At the ML-r2SCAN meta-GGA level, a neutral Zn vacancy in Y2ZnSi (space group Amm2) (Zn-rich) shows a defect formation energy of 1.65 eV.
At the ML-r2SCAN+rVV10 level, a neutral missing P atom (v_P) in P1 Pb1 Te3 (space group P21/c) (P-rich limit) shows a defect formation energy of 1.37 eV.
At the ML-r2SCAN meta-GGA level, a neutral missing O atom (v_O) in Au2 Mg1 O16 S4 (space group Fdd2) (O-rich limit) shows a defect formation energy of 1.65 eV.
At the ML-r2SCAN meta-GGA level, a neutral missing Hg atom (v_Hg) in Hg2 La2 Ru1 Y2 (space group C2/m) (Hg-rich limit) shows a defect formation energy of 1.57 eV.
At the ML-r2SCAN meta-GGA level, a neutral missing N atom (v_N) in N2 Nb2 Ti1 (space group R-3m) (N-rich limit) shows a defect formation energy of 3.01 eV.
At the ML-r2SCAN meta-GGA level, a neutral missing O atom (v_O) in B4 O13 Sc3 Sr2 Y2 (space group P63/mmc) (O-rich limit) shows a defect formation energy of 6.38 eV.
According to ML-r2SCAN meta-GGA, a neutral C vacancy in BaC2 (space group I4/mcm) (C-rich) has a defect formation energy of 1.89 eV.
According to ML-r2SCAN meta-GGA, a neutral O vacancy in SrBiO3 (space group C2/m) (O-rich) has a defect formation energy of 1.87 eV.